1. amorphous Si–Al–Sc–La–O–N (27.2 at.% Si, 4.9 at.% Al, 2.1 at.% Sc, 1.1 at.% La, 60.8 at.% O and 3.9 at.% N): an ML model of a learned potential dens. 2.52 g/cc
2. glassy silicon strontium aluminum oxynitride (Si0.69Sr0.16Al0.15O1.219N0.364): an ML model of a learned potential dens. 2.91 g/cc
3. glassy silicon aluminum niobium oxynitride (Si0.8Al0.16Nb0.04O1.77N0.113): an ML model of a learned potential dens. 2.39 g/cc
4. glassy Sr0.41Si0.35Ti0.24O1.59: an ML model of a learned potential dens. 3.72 g/cc
5. glassy Sc0.61Si0.3Al0.09O1.65: an ML model of a learned potential dens. 3.29 g/cc
6. glassy Te0.48Ge0.35Se0.13Ga0.04: an ML model of a learned potential dens. 5.15 g/cc
7. glassy Se0.48Te0.31As0.15Ge0.06: an ML model of a learned potential dens. 4.71 g/cc
8. glassy Si0.87Y0.13Ox: an ML model of a learned potential dens. 2.52 g/cc
9. amorphous Sb34Ga9Se57: an ML model of a learned potential dens. 5.17 g/cc
10. glassy Se0.58Sb0.42: an ML model of a learned potential dens. 5.21 g/cc
11. amorphous Si62Al26Y12 oxide: an ML model of a learned potential dens. 2.67 g/cc
12. glassy germanium aluminum oxynitride (Ge0.84Al0.16O1.42N0.333): an ML model of a learned potential dens. 3.54 g/cc